Machine-learning estimates, not calculations

Compound  Space group  Case  Theory  Pair binding energy for neutral defects (energy released on pairing) [eV]
4H-silicon carbide  P63mc, No. 186  N_Si–S_C pair  estimated hybrid DFT (HSE06)  3.06